Values estimated by a neural network for known or invented materials (not simulated directly).

| Formula | Functional | Remark | Formation energy [eV/atom] |
|---|---|---|---|
| amorphous Nb90B7C3 | ML-r²SCAN | a learned potential made the glass | 0.1 |
| amorphous Y50Si50 oxynitride with 51% N | ML-r²SCAN+rVV10 | a learned potential made the glass | -2.4 |
| amorphous Fe59Y25Zr16 | ML-r²SCAN | a learned potential made the glass | 0.1 |
| amorphous Ge20Si15Se30S35 | ML-r²SCAN+rVV10 | a learned potential made the glass | -0.4 |